Within ML-HSE06, the (110) surface of manganese hafnium oxide (Mn2HfO4) (No. 95) (from the bulk band edges) is found to have an ionization potential of 5.31 eV.
Within ML-r2SCAN, the (111) surface of intermetallic Ca2MgZn (No. 63) is found to have a work function Φ of 2.96 eV.
Within ML-r2SCAN, paired N-on-In and In-on-N antisites in cubic indium mononitride (charge: 0) is found to have a total energy change on exchanging the positions of two nearby atoms of 7.94 eV.
the Ce(111)–Co2Si-structured Ni2Si(100) interface was studied in ML-r2SCAN+rVV10 (remark: this method failed a lab check), where its interfacial work of separation equals 3.55 J m⁻².
The (100) surface of Tl3ZnBr2Cl3 (No. 12) was studied in ML-r2SCAN+rVV10, where its ionization potential equals 5.77 eV.
β-AlGaO3/β-Al0.25In0.25Ga1.5O3, strained to β-Ga2O3 (001) was studied in an ML model of a dielectric-dependent hybrid with spin–orbit coupling (remark: this method failed a lab check), where its valence band discontinuity ΔEv (positive if higher in β-AlGaO3) equals -0.12 eV.
amorphous ZrSiP (atomic ratio Zr:Si:P = 70:24:6) was studied in ML-r2SCAN (remark: a learned potential made the glass; the modulus is about 15% above a fully relaxed glass's), where its Young's modulus equals 120 GPa.
trigonal Ti3O(0001) on a rhombohedral Ga2O3(0001) substrate was studied in ML-r2SCAN+rVV10 (remark: this method failed a lab check), where its interfacial work of separation equals 3.30 J m⁻².
cobalt chromium selenide (CoCr2Se4) (No. 12) was studied in ML-r2SCAN, where its enthalpy of formation equals -0.68 eV/atom.
The (10-10) surface of silver aluminum nitride (AgAlN2) (No. 194) (from the bulk band edges) was studied in ML-HSE06, where its ionization potential equals 5.62 eV.
Within ML-r2SCAN+rVV10, Nd2Mn3Sb4S12 (No. 2) is found to have an enthalpy of formation of -1.04 eV/atom.
Pmmn TaNi3(001) on P-6m2 TaN(10-10) was studied in ML-r2SCAN+rVV10 (remark: this method failed a lab check), where its interfacial work of separation equals 3.25 J m⁻².
P-4m2 InGaSb2(100) [zincblende (110)] on P2/c InTaO4(110) was studied in ML-r2SCAN+rVV10 (remark: this method failed a lab check), where its interfacial work of separation equals 0.68 J m⁻².
K substituting for Ba in BaSiN2 (No. 64) was studied in ML-r2SCAN with HSE06 band edges (remark: further charges may be stable), where its ε(0/-1) − Ev equals 0.40 eV.
amorphous Si13.8Al12.7Y10.8O62.8 was studied in ML-r2SCAN with HSE06's shift (remark: a learned potential made the glass; this method failed a lab check), where its estimated Tauc band gap equals 6.31 eV.
a-ZrO2 with a Mo3Ir metal gate was studied in ML-r2SCAN (remark: a learned potential made the glass; this method failed a lab check), where its effective workfunction Φ_eff equals 4.13 eV.
amorphous Mo36B46Co12W6 was studied in ML-r2SCAN (remark: a learned potential made the glass), where its formation energy equals -0.10 eV/atom.
thallium barium bromide (TlBa5Br4) (No. 87) was studied in ML-r2SCAN, where its ρ(300 K) equals 76 micro-ohm cm.
tetragonal Ga2AsP(001) [zincblende (100)] on a cubic RbI(110) substrate was studied in ML-r2SCAN+rVV10 (remark: this method failed a lab check), where its interfacial work of separation equals 0.33 J m⁻².
titanium tungsten carbide (Ti3WC4) (No. 11) was studied in ML-r2SCAN (remark: without LO-TO splitting), where its top zone-centre optical mode equals 746 cm^-1.
The (201) surface of molybdenum iridium boride (Mo2IrB2) (No. 58) was studied in an ML model of the study of adsorption in HSE06 (starting from r2SCAN's structures), where its E_ads(H) from HSE06 equals -0.86 eV.
KBiSeS (No. 160) was studied in ML-r2SCAN+rVV10, where its me* equals 0.264 m₀.
Within ML-r2SCAN+D4, the (11-20) surface of indium tin selenide (In2SnSe3) (No. 156) is found to have a work function Φ of 4.45 eV.
amorphous Si36Al25Se39 was studied in ML-r2SCAN+rVV10 (remark: a learned potential made the glass), where its formation energy equals -0.48 eV/atom.
Within ML-r2SCAN+U, cobalt vanadium oxide (CoVO3) (No. 162) is found to have a G of 73 GPa.
Within ML-r2SCAN+U, Cr2Fe3Ge2PtO14 (P21/m) (at 300 K) is found to have a lattice thermal conductivity κ_pure of isotopically pure material of 10.1 W/mK.
Within ML-r2SCAN, LuTeO4Cl (No. 12) is found to have a me* of 0.90 m₀.
ScAs2O2N3 (P21/c) was studied in ML-r2SCAN, where its enthalpy of formation equals -1.03 eV/atom.
Within ML-r2SCAN+rVV10 with HSE06 band edges, low-BaSi2O5(100)/orthorhombic CaBr2(100) is found to have a valence band discontinuity ΔEv (positive if higher in BaSi2O5) of 2.06 eV.
Within ML-r2SCAN, the (011) surface of intermetallic Ni3Sn4 (No. 62) is found to have a work function Φ of 4.39 eV.
a-Al2O3 with a crystalline Ti3NbC4 metal gate was studied in ML-r2SCAN (remark: a learned potential made the glass; this method failed a lab check), where its effective workfunction Φ_eff equals 4.31 eV.
Within ML-r2SCAN, gallium ruthenium carbide (Ga7Ru4C9) (No. 121) is found to have a free-carrier plasma frequency of 2.39 eV.